Surrogate-model predictions

We ran ML-predicted r2SCAN on Coᵢ diffusion in rutile germanium(IV) oxide (net charge 0) and found that its migration barrier is 0.2 eV.
When the Ga_{Hf}-C_{Hf} complex in tetragonal hafnium(IV) silicate (I4₁/amd, tetragonal) is calculated with ML-estimated HSE06 (remark: shallow levels aren't counted), the E(-/3-) - E_VBM is 5.01 eV.
We ran estimated HSE06 on interstitial vanadium diffusion in zinc-blende boron monoarsenide (doubly positive) and found that its migration barrier is 2.08 eV.
When I migration by the interstitial mechanism in ZrO2 (P21/c) (monoclinic, charge -1) is calculated with surrogate HSE06, the migration barrier is 1.7 eV.
When Au migration by the interstitial mechanism in Si (Fd-3m) (diamond-cubic, charge -1) is calculated with surrogate HSE06, the migration barrier is 0.61 eV.
We ran estimated HSE06 on the V_{O}-Te_{O} complex in cubic scandium sesquioxide (remark: shallow levels aren't counted) and found that its E_CBM - E(2+/+) is 1.82 eV.
When diffusion of the I_{O}-V_{O} complex in θ-aluminum(III) oxide (triply positive) is calculated with estimated HSE06, the migration barrier is 2.76 eV.
When the Niᵢ-Cu_{O} complex in cuprite (red copper oxide) is calculated with ML-predicted HSE06 (remark: shallow levels aren't counted), the E(3+/2+) - E_VBM is 0.34 eV.
When Cl migration by the interstitial mechanism in MgO (Fm-3m) (rock-salt, charge +3) is calculated with ML-estimated HSE06, the migration barrier is 2.61 eV.
When Be migration by the vacancy mechanism in ZnSe (F-43m) (zinc-blende, on Zn's site, paired with a vacancy of Zn, charge -2) is calculated with estimated r2SCAN, the migration barrier is 1.49 eV.
When the Sn_{Zn}-Br_{Te} complex in sphalerite zinc telluride is calculated with surrogate HSE06 (remark: shallow levels aren't counted), the E(3+/+) - E_VBM is 0.38 eV.
When the Li_{Be}-I_{O} complex in wurtzite beryllium monoxide (P6₃mc, hexagonal) is calculated with surrogate HSE06, the E_bind for neutral pair from neutral constituents (positive means attraction) is 8.68 eV.
We ran ML-predicted r2SCAN on Moᵢ diffusion in zinc-blende gallium(III) antimonide (doubly positive) and found that its migration barrier is 1.13 eV.
When Zr migration by the interstitial mechanism in C (Fd-3m) (diamond-cubic, charge +2) is calculated with ML-predicted r2SCAN, the migration barrier is 2.43 eV.
We ran ML-estimated HSE06 on the Sc_{In}-Sc_{Ga} complex in monoclinic indium gallium zinc oxide (P2/m, monoclinic) (ordered mixed crystal) and found that its E_bind for (Sc_{Ga}-Sc_{In})× formed from Sc_{Ga}× + Sc_{In}× (positive means attraction) is 0.08 eV.
When N on O's site next to Te on O's site in alpha-quartz SiO2 (P3221) is calculated with surrogate HSE06 (remark: shallow levels aren't counted), the E(3+/2+) - E_VBM is 0.28 eV.